Estimated by a model fitted to DFT

Within ML-estimated HSE06, Al on Hf's site next to interstitial O in polar orthorhombic HfO2 (remark: shallow levels aren't counted) is found to have an energy of the +2/+1 transition above the valence band top of 0.69 eV.
Within ML-estimated HSE06, a Cu_i interstitial beside As on the O site in β-Ga2O3 (remark: shallow levels aren't counted) is found to have a ε(+2/+1) − E_V of 1.91 eV.
Within ML-estimated HSE06, In on Hf's site next to Ti on Zr's site in HfZrO4 (space group Pc) (an ordered alloy) (remark: shallow levels aren't counted) is found to have a -1/-2 ionization level above the VBM of 3.98 eV.
Within ML-estimated HSE06, a complex of a V_C vacancy and a K_i interstitial in 4H-SiC (space group P63mc) (remark: shallow levels aren't counted) is found to have a location of ε(+2/+1) above the valence band edge of 1.14 eV.
Within surrogate HSE06, the Ba_Zr substitutional defect paired with Si at a site normally held by O at nearest-neighbour distance in monoclinic ZrO2 (remark: shallow levels aren't counted) is found to have a transition level above valence band (-3/-4) of 4.14 eV.
Interstitial H next to interstitial Li in α-quartz SiO2 was studied in estimated HSE06 (remark: shallow levels aren't counted), where its transition level above valence band (+2/0) equals 3.59 eV.
Within ML-HSE06, Y on Ga's site next to interstitial Cr in wurtzite GaN (remark: shallow levels aren't counted) is found to have a +3/+2 level relative to the VBM of 0.58 eV.
Within surrogate HSE06, a nearest-neighbor pair of a lithium atom at an interstitial site and boron at an aluminum site in corundum (Al2O3) (remark: shallow levels aren't counted) is found to have a thermodynamic -1/-3 level above the valence band of 8.05 eV.